compound; space group; system; theory; remark; result
Li2MnSnS4; C2/m; (010) surface, from the bulk band edges; ML-r²SCAN+rVV10; -; valence band maximum below the vacuum level 5.4 eV
amorphous Si23.9B16O36.7N23.4; -; -; ML-r²SCAN+rVV10; a learned potential made the glass; E-modulus 98 GPa